{"compound": "ordered Zn0.5Hg0.5GaPdO4(20-1)", "space_group": "C2/c", "system": "from the bulk band edges", "method": "ML-HSE06", "valence band maximum below the vacuum level [eV]": 6.76}
{"compound": "AgBa2AlSe4", "space_group": "Pmn21", "system": "neutral Se vacancy, Se-rich", "method": "ML-r2SCAN", "energy of formation [eV]": 2.91}
{"compound": "TcSi22O44(SO4)", "space_group": "C2", "system": "(111) face, from the bulk band edges", "method": "ML-HSE06", "valence band maximum below the vacuum level [eV]": 7.55}
{"compound": "lithium phosphate (110) (lithiophosphate type)/lead (111) interface", "method": "ML-r²SCAN+rVV10", "remark": "this method failed a lab check", "ideal work of separation [J/m²]": 0.28}
{"compound": "Y4Hg2Te", "space_group": "I-42d", "system": "(001) surface", "method": "ML-r2SCAN", "surface energy per unit area [J/m²]": 0.94}
{"compound": "InAlAs2 (110)–ZrRh3 interface", "method": "ML-r²SCAN with HSE06 band edges", "remark": "this method failed a lab check", "φ_Bn [eV]": 0.53}
{"compound": "NbWCo4(110)", "space_group": "F-43m", "method": "ML-r2SCAN", "surface energy per unit area [J/m²]": 2.90}
{"compound": "amorphous La52Hf48 oxide", "method": "ML-r2SCAN", "remark": "a learned potential made the glass", "static relative permittivity ε_r": 22.5}